trigonal GaPO4(0001) with a hexagonal Nb2AlC(0001) overlayer | ML-r2SCAN+rVV10 with HSE06 band edges (remark: this method failed a lab check) | n-type barrier height 1.48 eV
amorphous Si-Sr-O-N (cation ratio Si:Sr = 93:7, N/(N+O) = 0.08) | ML-r²SCAN (remark: a learned potential made the glass) | predicted electronic band gap taking tail states into account 3.95 eV
Er2Ni2Pb [P3m1] | ML-r²SCAN | Drude plasma energy ħΩ_p 3.77 eV
La2Mn2C3 [#12] | ML-r²SCAN | ΔE_f -0.20 eV per atom
TlAg2SbS4 [#40] | ML-r²SCAN | electronic dielectric permittivity ε_el (r2SCAN meta-GGA) 7.02
In [#227], dilute Mn impurity | ML-r²SCAN | solution energy E_sol (elemental solute reference) 0.58 eV
bilayer YSe3 | ML-r2SCAN+rVV10 (remark: this method failed a lab check) | interfacial work of separation 0.372 J/m2
amorphous Ti-Ca-Y-O-N (cation ratio Ti:Ca:Y = 51:25:24, N/(N+O) = 0.59) | ML-r2SCAN+rVV10 (remark: a learned potential made the glass) | per-atom formation energy -2.34 eV per atom
Hg2SiSe4 [#111], Cr substitutional on Hg (CrHg) | ML-r2SCAN+rVV10 with HSE06 band edges (remark: further charges may be stable) | (+1/0) thermodynamic transition level above the valence band edge 0.52 eV
ZrTiAl [#194], (21-30) face | ML-r²SCAN | WF 4.00 eV
cubic BeS(110) with a fcc Ag(100) overlayer | ML-r2SCAN+rVV10 with HSE06 band edges (remark: this method failed a lab check) | n-type barrier height 1.40 eV
BeSiAsP [#9], C substitutional on As (CAs) | ML-r2SCAN with HSE06 band edges (remark: further charges may be stable) | (0/−1) thermodynamic transition level above the valence band edge 0.05 eV
rhombohedral CaGa2As2(10-14)/cubic BP(110) heterojunction | ML-r2SCAN+rVV10 with HSE06 band edges | valence band offset E_v(CaGa2As2) − E_v(BP) 1.31 eV
Sr6Pr2Zr6Zn3F48 [C2/c] | ML-r²SCAN | CBM effective mass 19.5 m_e
In0.625Al0.375As0.9375P0.0625/Zn0.4375Cd0.5Mg0.0625Se heterojunction, strained to In0.0625Al0.75Ga0.1875As (110) | ML-HSE06 + spin-orbit coupling (remark: this method failed a lab check) | valence band offset E_v(In0.625Al0.375As0.9375P0.0625) − E_v(Zn0.4375Cd0.5Mg0.0625Se) 0.83 eV
bilayer of GeAsS3 | ML-r2SCAN+rVV10 (remark: this method failed a lab check) | interfacial work of separation 0.270 J/m2